Properties predicted by machine learning for known or invented materials (not simulated directly):

La6WN8 in Fm-3m, migration of the tungsten interstitial, ion charge: 3, path: the easiest by ML-r2SCAN on a learned potential's paths → migration barrier 1.84 eV
KHg5Cl11 in Cm, Cl migration by the vacancy mechanism, charge: -1, path: the easiest by ML-r2SCAN+rVV10 on a learned potential's paths → migration barrier 0.57 eV
Sr3BiP in Pm-3m, Sr migration by the vacancy mechanism, charge: 2, path: the easiest by ML-r2SCAN on a learned potential's paths → migration barrier 0.59 eV
ReSeS in C2/c, sulfur diffusion via vacancies, ion charge: 2, path: the easiest by ML-r2SCAN+rVV10 on a learned potential's paths → migration barrier 1.92 eV
TiSi2 in Fddd, migration of the silicon interstitial, path: the easiest by ML-r2SCAN on a learned potential's paths → migration barrier 0.19 eV
CrI3 in Cm, iodine diffusion via vacancies, ion charge: -1, path: the easiest by ML-HSE06 on a learned potential's paths → migration barrier 0.82 eV
VCr2C2 in Cmcm, V migration by the vacancy mechanism, path: the easiest by ML-r2SCAN on a learned potential's paths → migration barrier 2.92 eV
TiV7Mo4 in Im-3m, vanadium diffusion via vacancies, path: the easiest by ML-r2SCAN on a learned potential's paths → migration barrier 0.70 eV
Mg6MnV2O9 in C2/m, oxygen diffusion via vacancies, ion charge: -2, path: the easiest by ML-r2SCAN+U on a learned potential's paths → migration barrier 2.15 eV
ZnBe4S5 in I-4, migration of the beryllium interstitial, ion charge: 1, path: the easiest by ML-HSE06 on a learned potential's paths → migration barrier 0.83 eV
Nb2Te3 in C2/m, tellurium diffusion via vacancies, path: the easiest by ML-r2SCAN+rVV10 on a learned potential's paths → migration barrier 1.37 eV
Cs2NaPO4 in P21/m, O migration by the vacancy mechanism, charge: -2, path: the easiest by ML-r2SCAN on a learned potential's paths → migration barrier 0.59 eV